Q: What does ML-r²SCAN give for TaGaP (Pnma, no. 62)?
A: The compression modulus is 162 GPa.

Q: What does ML-r2SCAN+rVV10 give for Ca₂SiGe₄ (I4₁/a, no. 88)?
A: The compression modulus is 61 GPa.